W(110) on Y2O3(110) (bixbyite structure)
functional: ML-r2SCAN+rVV10 with HSE06 band edges
electron Schottky barrier: 1.8 eV

Pt3Sn(111) on HfO2(001) (baddeleyite structure)
functional: ML-r2SCAN+rVV10 with HSE06 band edges
electron Schottky barrier: 2.2 eV